Cu2MnGeS4 (space group I-42m), Cu vacancy, in the growth that favours it most by ML-r2SCAN with HSE06 band edges (remark: further charges may be stable) => formation energy (E_F = E_g/2) 0.10 eV
MgGeF6 (space group P312), interstitial Mg, in the growth that favours it most by ML-r2SCAN with HSE06 band edges (remark: further charges may be stable) => formation energy (E_F = E_g/2) 0.27 eV
Be3SeS2 (space group Cmc21), P dopant on a S site by an ML model of the study of a defect (r2SCAN, against HSE06's band edges, with one trapped carrier's self-interaction removed) (remark: further charges may be stable) => mid-gap defect formation energy in the most favourable chemical-potential limit 0.31 eV
hafnium(IV) oxide (space group Pca21), Ag dopant on a Hf site, in the growth regime where the defect forms most readily by ML-r2SCAN with HSE06 band edges (remark: further charges may be stable) => formation energy (E_F = E_g/2) 1.13 eV
Hg2B4Se13 (space group P21/c), F on Se's site, in the growth that favours it most by ML-r2SCAN with HSE06 band edges (remark: further charges may be stable) => formation energy (E_F = E_g/2) 1.00 eV
aluminum orthotantalate (space group P2/c), Ta vacancy defect, in the growth regime where the defect forms most readily by ML-r2SCAN with HSE06 band edges (remark: further charges may be stable) => formation energy (E_F = E_g/2) 6.80 eV
Mg3Te2Se (space group Cmc21), Se vacancy defect, in the growth regime where the defect forms most readily by ML-r2SCAN+rVV10 with HSE06 band edges (remark: further charges may be stable) => formation energy (E_F = E_g/2) 1.52 eV
orthorhombic strontium bismuth niobium oxide, Th dopant on a Bi site, in the growth regime where the defect forms most readily by ML-r2SCAN with HSE06 band edges (remark: further charges may be stable) => formation energy (E_F = E_g/2) -0.38 eV
Sr5Ga6O14 (space group P21/c), Dy dopant on a Sr site, in the growth regime where the defect forms most readily by ML-r2SCAN with HSE06 band edges (remark: further charges may be stable) => formation energy (E_F = E_g/2) -0.35 eV
Bi2MgSe4 (space group R-3m), Li dopant on a Mg site, in the growth regime where the defect forms most readily by ML-r2SCAN+rVV10 with HSE06 band edges (remark: further charges may be stable) => formation energy (E_F = E_g/2) -0.20 eV
orthorhombic Ru2Ge3, Sb dopant on a Ge site, in the growth regime where the defect forms most readily by ML-r2SCAN with HSE06 band edges (remark: further charges may be stable) => formation energy (E_F = E_g/2) 0.71 eV
In2(CN2)3 (space group R-3c), Mg dopant on an In site by an ML model of the study of a defect (r2SCAN, against HSE06's band edges, with one trapped carrier's self-interaction removed) (remark: further charges may be stable) => mid-gap defect formation energy in the most favourable chemical-potential limit 0.73 eV
Sr5Sb2O2 (space group Ima2), F dopant on an O site by an ML model of the study of a defect (r2SCAN+rVV10, against HSE06's band edges, with one trapped carrier's self-interaction removed) (remark: further charges may be stable) => mid-gap defect formation energy in the most favourable chemical-potential limit -0.04 eV
BiSbTe3 (space group P2/m), Cu in an interstitial position by an ML model of the study of a defect (r2SCAN+rVV10, against HSE06's band edges) (remark: further charges may be stable) => mid-gap defect formation energy in the most favourable chemical-potential limit 0.59 eV
Be4SeS3 (space group P63mc), B on S's site by an ML model of the study of a defect (r2SCAN, against HSE06's band edges, with one trapped carrier's self-interaction removed) (remark: further charges may be stable) => mid-gap defect formation energy in the most favourable chemical-potential limit 2.11 eV
lanthanum oxide fluoride (space group R-3m), Mg dopant on a La site, in the growth regime where the defect forms most readily by ML-r2SCAN with HSE06 band edges (remark: further charges may be stable) => formation energy (E_F = E_g/2) 1.13 eV
antifluorite dipotassium telluride, Br dopant on a Te site, in the growth regime where the defect forms most readily by ML-r2SCAN+rVV10 with HSE06 band edges (remark: further charges may be stable) => formation energy (E_F = E_g/2) -0.46 eV
Ba2ScTaO6 (space group I4/m), La on Ba's site by an ML model of the study of a defect (r2SCAN, against HSE06's band edges, with one trapped carrier's self-interaction removed) (remark: further charges may be stable) => mid-gap defect formation energy in the most favourable chemical-potential limit -1.37 eV
CsAgSe (space group Pnma), Ba on Cs's site, in the growth that favours it most by ML-r2SCAN+rVV10 with HSE06 band edges (remark: further charges may be stable) => formation energy (E_F = E_g/2) 1.02 eV
cadmium(II) telluride (space group P63mc), Fe dopant on a Te site by an ML model of the study of a defect (r2SCAN+rVV10, against HSE06's band edges, with one trapped carrier's self-interaction removed) (remark: further charges may be stable) => mid-gap defect formation energy in the most favourable chemical-potential limit 2.43 eV
AgCuGa2O4 (space group P-6m2), Si dopant on a Ga site, in the growth regime where the defect forms most readily by ML-r2SCAN with HSE06 band edges (remark: further charges may be stable) => formation energy (E_F = E_g/2) 1.33 eV
Ag2ZnIn2S5 (space group Cm), H in an interstitial position by an ML model of the study of a defect (r2SCAN, against HSE06's band edges) (remark: further charges may be stable) => mid-gap defect formation energy in the most favourable chemical-potential limit 0.98 eV
wurtzite-kesterite Ag2ZnSiS4, B dopant on a Si site, in the growth regime where the defect forms most readily by ML-r2SCAN with HSE06 band edges (remark: further charges may be stable) => formation energy (E_F = E_g/2) 0.26 eV
SnGe7Te8 (space group R3m), Ga dopant on a Ge site by an ML model of the study of a defect (r2SCAN+rVV10, against HSE06's band edges) (remark: further charges may be stable) => mid-gap defect formation energy in the most favourable chemical-potential limit 0.35 eV